| Formula | Space group | Functional | Heat of formation [eV per atom] |
|---|---|---|---|
| Ac3La3Mg4Np2N12 | #2 | ML-DFT (r2SCAN) | -1.3 |
| Pd8CuP2 | C2/m | ML-DFT (r2SCAN) | -0.4 |
| K3LaAgHgSb2As | Pc | ML-DFT (r2SCAN) | -0.7 |
| Sr3RuO5 | #194 | ML-DFT (r2SCAN) | -2.4 |
| NaCu2Sn | #166 | ML-r2SCAN+rVV10 | 0.0 |
| Ta3NbC4 | #187 | ML-DFT (r2SCAN) | -0.6 |
| Mn2Co2O7F | #1 | ML-r2SCAN+U | -1.5 |
| Y2RhSn | P21/m | ML-DFT (r2SCAN) | -0.8 |